# Estimates from a network trained on simulations

According to ML-r2SCAN+rVV10, Cmc21 HfGeTe4(010) on R-3m SmSI(0001) (remark: this method failed a lab check) has a separation work of 0.2 J m⁻².
At the ML-r2SCAN+rVV10 level, Fm-3m NaCl(100) on C2/m AlNbO4(110) (remark: this method failed a lab check) shows a separation work of 0.5 J m⁻².
According to ML-r2SCAN+rVV10, a GeF₂(011) [P2₁2₁2₁]/YPd₃(111) [Pm3̄m] stack (remark: this method failed a lab check) has a separation work of 1.5 J m⁻².
According to ML-r2SCAN+rVV10, Imm2 Cu2GeTe3(010) on P-4m2 Ga2AsP(100) [zincblende (110)] (remark: this method failed a lab check) has a separation work of 0.8 J m⁻².
At the ML-r2SCAN+rVV10 level, a Pt₂Si(100) [I4/mmm]/La₂SiO₅(010) [P2₁/c] stack (remark: this method failed a lab check) shows a separation work of 1.0 J m⁻².
According to ML-r2SCAN+rVV10, a Pd₂B(101) [Pnnm]/BaSnF₆(011̄2) [R3̄] stack (remark: this method failed a lab check) has a separation work of 0.5 J m⁻².
At the ML-r2SCAN+rVV10 level, a BN(0001) [P6₃/mmc]/LaYO₃(001) [Pnma] stack, fit 3 (remark: this method failed a lab check) shows a separation work of 0.5 J m⁻².
At the ML-r2SCAN+rVV10 level, a ThIr₅(112̄1) [P6/mmm]/CaAg(111) [Cmcm] stack, fit 3 (remark: this method failed a lab check) shows a separation work of 3.0 J m⁻².
According to ML-r2SCAN+rVV10, P42/mnm TaO2(101) on Pm-3m TbMg(110), fit 2 (remark: this method failed a lab check) has a separation work of 2.4 J m⁻².
At the ML-r2SCAN+rVV10 level, a V₃S(110) [I4̄2m]/HfO₂(010) [Pbca] stack (remark: this method failed a lab check) shows a separation work of 2.4 J m⁻².
According to ML-r2SCAN+rVV10, an Ag(111) [Fm3̄m]/TaON(100) [P2₁/c] stack (remark: this method failed a lab check) has a separation work of 0.9 J m⁻².
According to ML-r2SCAN+rVV10, a TiAl₃(101) [I4/mmm]/La₂O₂S(0001) [P3̄m1] stack (remark: this method failed a lab check) has a separation work of 1.5 J m⁻².